Values estimated by a neural network for materials that may not exist (not simulated directly).

The (110) facet of LiBe4P3 (lithium beryllium phosphide) (space group I4mm) was studied in ML-r2SCAN+rVV10, where its valence band maximum below the vacuum level equals 4.64 eV.